Machine-learning estimates, not calculations

Q: What does ML-predicted r2SCAN+rVV10 give for P63/mmc Co(10-11) on I-42d CdSnAs2(110) (remark: this method failed a lab check: work of separation)?
A: The work of separation is 2.13 J/m².

Task: estimate the ML-predicted r2SCAN+rVV10 result for the Co2MnAl(111) (Fm-3m)/Mo2C(101) (Pbcn) interface.
Answer: work of separation 4.94 J/m²

Q: What does ML-predicted r2SCAN+rVV10 give for P63/mmc Ru(10-11) on I41/amd YPO4(110) (remark: this method failed a lab check: work of separation)?
A: The work of separation is 1.03 J/m².

Q: What does ML-predicted r2SCAN+rVV10 give for P-3m1 Ti2O(0001) on F-43m AlP(111)A (remark: this method failed a lab check: work of separation)?
A: The work of separation is 3.19 J/m².

Task: estimate the ML-predicted r2SCAN+rVV10 result for the Pt2Si3(0001) (P63/mmc)/SrZrN2(10-14) (R-3m) interface (remark: this method failed a lab check: work of separation).
Answer: work of separation 1.88 J/m²

Task: estimate the ML-predicted r2SCAN+rVV10 result for the TaSi2(0001) (P6422)/SnS2(0001) (P-3m1) interface (remark: this method failed a lab check: work of separation).
Answer: work of separation 1.37 J/m²

Task: estimate the ML-predicted r2SCAN+rVV10 result for the TiSb2(110) (I4/mcm)/FeAl3Si2(100) (Pbcn) interface.
Answer: work of separation 2.22 J/m²

Task: estimate the ML-predicted r2SCAN+rVV10 result for the Ni3C(11-23) (R-3c)/SiO2(110) (I-42d) interface (remark: this method failed a lab check: work of separation).
Answer: work of separation 1.69 J/m²

Task: estimate the ML-predicted r2SCAN+rVV10 result for Cmcm V2B3(111) on Cmcm YSi(010).
Answer: work of separation 2.4 J/m²

Q: What does ML-predicted r2SCAN+rVV10 give for the CaMg2N2(10-11) (P-3m1)/La2O2S(0001) (P-3m1) interface?
A: The work of separation is 0.98 J/m².

Q: What does ML-predicted r2SCAN+rVV10 give for the Ni3Si(111) (Pm-3m)/As2Se3(010) (P21/c) interface (remark: this method failed a lab check: work of separation)?
A: The work of separation is 1.26 J/m².

Task: estimate the ML-predicted r2SCAN+rVV10 result for the CaGeN2(001) (I-42d)/Ge(110) (Fd-3m) interface.
Answer: work of separation 1.75 J/m²

Task: estimate the ML-predicted r2SCAN+rVV10 result for the YAg(100) (Pm-3m)/WSe2(0001) (P63/mmc) interface (remark: this method failed a lab check: work of separation).
Answer: work of separation 1.3 J/m²

Q: What does ML-predicted r2SCAN+rVV10 give for P6/mmm YCo5(11-21) on Pn-3m Ag2O(110) (remark: this method failed a lab check: work of separation)?
A: The work of separation is 3.52 J/m².

Q: What does ML-predicted r2SCAN+rVV10 give for the TaAs(001) (I41md)/Co2Si(001) (Pnma) interface?
A: The work of separation is 4.59 J/m².

Task: estimate the ML-predicted r2SCAN+rVV10 result for P4/mmm FePd(001) on Fm-3m LuS(100).
Answer: work of separation 2.62 J/m²